Properties predicted by machine learning for real and hypothetical materials.

formula & space group & system & method & remark & result \\
\hline
MnPt₂Zn₈ & Immm & - & ML-r²SCAN & - & heat of formation -0.30 eV atom⁻¹ \\
KAgHfTe2S & C2/m & at 300 K & ML-r²SCAN & - & lattice thermal conductivity without isotope scattering 1.01 W m-1 K-1 \\
monolayer GaTe supported on Pd(111) & - & - & ML-r2SCAN+rVV10 & - & unrelaxed work of separation W_sep 1.44 J m-2 \\
Y₄Mg₃InSn₄ & Fmmm & - & ML-r²SCAN & - & bulk modulus B_0 61 GPa \\
AgGaS2 & I-42d & Ag migration by the vacancy mechanism, charge: 1, path: the easiest & ML-HSE06 on a learned potential's paths & - & migration barrier E_m 0.53 eV \\
Al3Pd on amorphous Al2O3 & - & - & ML-r²SCAN & a learned potential made the glass; this method failed a lab check & gate electrode EWF 3.68 eV \\
Bi₂Sb₅P₃ & Pnma & - & ML-HSE06 & - & estimated E_gap 0.00 eV \\
Ti3Mo4 & I4/mmm & - & ML-r²SCAN & - & heat of formation -0.07 eV atom⁻¹ \\
FrAuH₃ & I4/mmm & - & ML-HSE06+D3 & - & heat of formation -0.17 eV atom⁻¹ \\
Ta2Fe3Pt & P63/mmc & - & ML-r²SCAN & - & plasma frequency 2.18 eV \\
TlRh₅S₈ & P-1 & vacancy-mediated Rh self-diffusion, ion charge: 1, path: the easiest & ML-HSE06 on a learned potential's paths & - & migration barrier E_m 1.91 eV \\
Ag(001)/γ-LiAlO2-structured LiAlO₂(100) stack & - & - & ML-r2SCAN+rVV10 with HSE06 band edges & - & E_c − E_F at the interface 2.30 eV \\